Hf6Zr6TaB4Rh in P-6m2 by ML-DFT-r2SCAN -> shear elastic modulus 60 GPa
BaCa2Sb2Au2F10 in P-6m2 by ML-DFT-r2SCAN -> shear elastic modulus 19.1 GPa
Mg3P2 in P-3m1, (0001) surface by ML-DFT-r2SCAN -> valence band maximum below the vacuum level 3.91 eV
CaBi2 on an AlGaN2(000-1) substrate by ML-DFT-r2SCAN -> interface energy per unit area 1.04 J m-2